Machine-learned estimates follow: all values approximate what the named method would give, and none is a calculation or measurement. Some random noise has been added.

The value we adopt for the ML-estimated HSE06 pair binding energy (neutral charge states, negative if unbound) of the nearest-neighbour configuration of an extra Cr atom between lattice sites and the In_Zn substitutional defect in ZnO (P63mc) is 0.6 eV.
ML-estimated HSE06 pair binding strength (energy by which the neutral pair lies below its separate neutral constituents) for the nearest-neighbour pair of one Ru atom in an interstitial position and interstitial Ru in polar orthorhombic HfO2: 0.6 eV.
The ML-estimated HSE06 result for the defect-pair binding energy of one Ga atom in place of a host Si atom adjacent to Ag at an interstitial site in Si (remark: all defects neutral) is 1.3 eV.
If you need the pair binding energy (neutral charge states, negative if unbound) for silicon with Hf at an interstitial site sitting right next to a single Au interstitial, ML-estimated HSE06 gives 2.0 eV.
The ML-estimated HSE06 result for the complex binding energy (sum of the two neutral formation energies minus that of the neutral pair) of an interstitial C atom as a nearest neighbour of an interstitial Nb atom in SiGe (F-43m) is 1.8 eV.
Applied to the nearest-neighbour configuration of Ge substituting for Al and S at a site normally held by As in zinc-blende AlAs, ML-estimated HSE06 gives the binding energy (neutral pair relative to its separate neutral parts, positive if bound) as 0.0 eV.
Result for the Cr interstitial in the first coordination shell of Zn at a site normally held by Ge in Ge, ML-estimated HSE06 level, neutral-pair binding energy: 1.57 eV.
The table lists the ML-estimated r2SCAN dopant segregation energy (positive if the dopant prefers the semiconductor interior to every interface site) for the In (body-centred tetragonal)/SiGe(001) heterointerface hosting interstitial Ru (remark: an idealized interface) as about -1.05 eV.
Q: What is the ML-estimated r2SCAN bulk-to-interface segregation energy for interstitial Pt at the interface between Yb (fcc) and Si(001) (remark: an idealized interface)? A: -3.2 eV.
